Mg₃WO₆ [Ia-3, no. 206], hydrogen in an interstitial position (Hᵢ); an ML model of the study of a defect (r²SCAN, against HSE06's band edges) (remark: further charges may be stable); defect formation energy at mid-gap under the most favorable growth conditions: 0.00 eV